## BaCa2O3 (space group P3, no. 143)
ML-HSE06 results
predicted band gap: 4.14 eV

## Li8TaO6 (space group P-1, no. 2)
ML-HSE06 results
predicted band gap: 1.64 eV

## CdSc2S4 (space group Pbam, no. 55)
ML-HSE06 results
predicted band gap: 2.07 eV

## HfHF (space group C2/m)
ML-HSE06 results
predicted band gap: 0.00 eV

## Ta3Ti5Cr4Te20 (space group P3_1, no. 144)
ML-HSE06 results
predicted band gap: 0.00 eV

## NaCr2WO8 (space group Cmmm)
ML-HSE06 results
predicted band gap: 0.00 eV

## Sr3ZrTi2O9 (space group C2/m, no. 12)
ML-HSE06 results
predicted band gap: 3.64 eV

## BrFe4F14 (space group P2_1/c, no. 14)
ML-HSE06 results
predicted band gap: 1.67 eV

## ScAl6Bi3O15 (space group P-1, no. 2)
ML-HSE06 results
predicted band gap: 4.32 eV

## RbH2S3 (space group Cmm2)
ML-HSE06 results
predicted band gap: 3.31 eV

## Ba2ZnO3 (space group R-3m, no. 166)
ML-HSE06 results
predicted band gap: 3.92 eV

## In2AuI9 (space group Pnma, no. 62)
ML-HSE06 results
predicted band gap: 1.35 eV

## AlRe4SbO17 (space group C2/m)
ML-HSE06 results
predicted band gap: 4.10 eV

## SrCa2Cl2F12 (space group R-3c, no. 167)
ML-G0W0 with spin-orbit coupling results
predicted band gap: 7.74 eV

## AcAsTeSe2 (space group P2_1/c, no. 14)
ML-GW (G₀W₀@r2SCAN) results
predicted band gap: 1.40 eV

## CoTiTeO6 (space group P-31c, no. 163)
ML-HSE06 results
predicted band gap: 3.53 eV